Output of a DFT surrogate for possibly hypothetical materials (not simulated directly)

| Crystal | Symmetry | System | Method | Total energy change on exchanging the positions of two nearby atoms [eV] |
|---|---|---|---|---|
| Ba2Ag2NiO2S2 | I4/mmm | Ag and Ni on each other's sites, charge: 0 | ML-DFT (r2SCAN) | 0.95 |
| Ga4AgP3Se2 | P-4m2 | silver–gallium anti-site defect pair, charge: 0 | ML-DFT (r2SCAN) | 0.97 |
| AuCuLaGe2 | P-1 | gold–copper anti-site defect pair, charge: 0 | ML-DFT (r2SCAN) | 0.09 |
| Cu2Co2Ta8SeS | Pc | cobalt–tantalum anti-site defect pair, charge: 0 | ML-DFT (r2SCAN) | 1.40 |
| AlZn2Ti2 | I4/mmm | aluminum–zinc anti-site defect pair, charge: 0 | ML-DFT (r2SCAN) | 0.08 |
| brucite-type zinc hydroxide | - | hydrogen–oxygen anti-site defect pair, charge: 0 | ML-r2SCAN+rVV10 | 5.38 |
| MgSe2 | Pa-3 | selenium–magnesium anti-site defect pair, charge: 0 | ML-DFT (r2SCAN) | 4.42 |
| bismuth vanadate | I41/amd | bismuth–vanadium anti-site defect pair, charge: 0 | ML-DFT (r2SCAN) | 3.97 |
| Ti8GeSi7 | P-1 | germanium–silicon anti-site defect pair, charge: 0 | ML-DFT (r2SCAN) | -0.02 |
| wurtzite-stannite HgCu2SiS4 | - | copper–mercury anti-site defect pair, charge: 0 | ML-DFT (r2SCAN) | 0.35 |
| Re7SrO12 | Im-3 | rhenium–strontium anti-site defect pair, charge: 0 | ML-r2SCAN+U | 6.10 |
| indium borate | P63/mmc | boron–indium anti-site defect pair, charge: 0 | ML-DFT (r2SCAN) | 4.74 |